monoclinic Ag2 Se3 Sn1 (space group P21/m) | ML-hybrid DFT (HSE06) | predicted bandgap 0.1 eV